# Properties predicted by machine learning (not first-principles results)

We ran ML-r2SCAN on tetragonal SrMg₄Au₂ [P4₂/mnm] and found that its ΔH_f is -0.5 eV per atom.

When La2TaNiRh2Sn3 [Amm2] is calculated with ML-r2SCAN, the plasma energy is 2.2 eV.

When orthorhombic Na₄CdP₂ [Pmn2₁] (carriers: electrons) is calculated with ML-HSE06 with spin-orbit coupling where it matters, over all directions, the average electron effective mass is 0.17 m_0.

When Cs7V3Te6Se4S3 [I4mm] is calculated with ML-r2SCAN, the ΔH_f is -1.1 eV per atom.

When trigonal Ba₃MnW₂O₉ [P3̄m1] is calculated with ML-r2SCAN, the modulus of rigidity is 79 GPa.

When monoclinic CsZnH₃ [C2/m] is calculated with ML-r2SCAN, the average electron effective mass is 0.6 m_0.

We ran ML-HSE06 + SOC on the In₀.₁₂₅Ga₀.₈₇₅N/In₀.₀₆₂₅Al₀.₉₃₇₅N heterojunction (substrate: AlN(0001)) (remark: this method failed a lab check) and found that its conduction band offset of the second layer with respect to the first layer is 1.4 eV.

When the (111) surface of BaCuS2 [P4/nmm] is calculated with ML-r2SCAN, the E_surf is 0.4 J m-2.

When tetragonal Hf₃Fe₂ZnSb₄ [I4̄2d] is calculated with ML-r2SCAN, the ΔH_f is -0.3 eV per atom.

When a H interstitial defect (Hᵢ) in trigonal PbTiI₆ [P3̄m1] is calculated with an ML model of the study of a defect (r2SCAN+rVV10, against HSE06's band edges) (remark: further charges may be stable), the ΔE_f of the defect at midgap under optimal growth conditions for its formation is 1.5 eV.

When amorphous In48Se26Te26 is calculated with ML-r2SCAN+rVV10 (remark: a learned potential made the glass), the ΔE_f is -0.4 eV per atom.

When the (111) orthorhombic Mn₃CoN₃ surface [Pnma] is calculated with ML-r2SCAN, the E_surf is 1.3 J m-2.

When crystalline Hf₃Sn/a-Al₂O₃ is calculated with ML-r2SCAN (remark: a learned potential made the glass), the unrelaxed work of separation is 3.1 J m-2.

When Co(0001)/Sc-terminated aluminium diboride-structured ScB₂(0001) is calculated with ML-r2SCAN+rVV10 (remark: this method failed a lab check), the work of separation W_sep is 4.1 J m-2.

When the Rh₂Si–ZnO(101̄0) interface is calculated with ML-r2SCAN with HSE06 band edges (remark: this method failed a lab check), the Schottky barrier height for electrons is -0.1 eV.

When largely disordered Sc₃Ir/a-ZrO₂ is calculated with ML-r2SCAN (remark: a learned potential made the glass; this method failed a lab check), the effective work function (EWF) is 3.5 eV.

We ran ML-DD-r2SCANH with spin-orbit coupling on monoclinic Ca₂As₂O₇ (calcium pyroarsenate) [P2₁/c] and found that its estimated energy band gap is 7.7 eV.

We ran ML-r2SCAN+rVV10 with HSE06 band edges on the TiTe₂(0001)/NaTmS₂(101̄4) interface (remark: this method failed a lab check; 4f levels left out) and found that its Schottky barrier height for electrons is 2.4 eV.

When Cs2NaYbAlTeI7 [Fm-3m] is calculated with ML-r2SCAN+rVV10, the average electron effective mass is 3 m_0.

When monoclinic Si₁₄H₁₀F₂Cl₂O₂ [P2₁/c] is calculated with ML-r2SCAN+rVV10, the average electron effective mass is 1.1 m_0.

We ran ML-r2SCAN+rVV10 with HSE06 band edges on a Ga atom occupying a Mg lattice site (Ga_Mg) in monoclinic Mg₂TeSe [Cm] (remark: further charges may be stable) and found that its E(0/+) - E_VBM is 2.3 eV.

We ran ML-r2SCAN on the (101̄1) rhombohedral Ti₃Mo₂B₄C₄ surface [R3̄m] and found that its workfunction is 4.6 eV.

We ran ML-r2SCAN on Ca27PdC26Se9 [P3m1] and found that its compression modulus is 64 GPa.

We ran ML-r2SCAN on Nb5RuMn4 [P4/mmm] and found that its plasma energy is 4.2 eV.